Properties predicted by machine learning for materials that may not exist:

With ML-r2SCAN+rVV10, we obtain for the (110) surface of Na2SnO2 [I4/m] an ionization potential of 4.09 eV.
With an ML model of a dielectric-dependent hybrid with spin–orbit coupling, we obtain for SrSn0.25Ti0.75O3/Ba0.5Pb0.5TiO3 on CaSn0.25Ti0.75O3(001) (remark: this method failed a lab check) an electron barrier from the first layer into the second of -0.19 eV.
Calculations on a neutral Cu vacancy in Ba2Cu8B6AsP25 [R3m] (Cu-rich) with ML-r2SCAN meta-GGA yield a formation energy of 1.24 eV.
With ML-r2SCAN with HSE06 band edges, we obtain for a tungsten-for-uranium substitution in double perovskite MgO$_{6}$Sr$_{2}$U (optimal growth conditions for forming the defect) (remark: further charges may be stable) a formation energy with Fermi level in mid gap of 0.46 eV.